Surrogate-model predictions for real and hypothetical materials (not first-principles results):

According to ML-HSE06+SOC, the junction between Al0.75Ga0.25As0.9375P0.0625 and GaP on a (001) GaAs substrate (remark: this method failed a lab check) has a valence band lineup (first layer measured from the second layer) of -0.2 eV.
According to ML-r2SCAN, SrLaFeTaO6 [Pc] has a bulk modulus K of 153 GPa.
At the ML-r²SCAN+rVV10 level, PtGeS4 [C2/m] shows a bulk modulus K of 49 GPa.
According to ML-HSE06+SOC, the junction between Cd0.4375Mg0.5625S0.9375Se0.0625 and MgS on a (110) InP substrate (remark: this method failed a lab check) has a valence band lineup (first layer measured from the second layer) of 0.5 eV.